# A fitted model's guesses for known or invented materials

Formula & Theory & Remark & W_sep [J/m^2] \\
\hline
Bi2Se3 (2L) & ML-r²SCAN+rVV10 & this method failed a lab check & 0.29 \\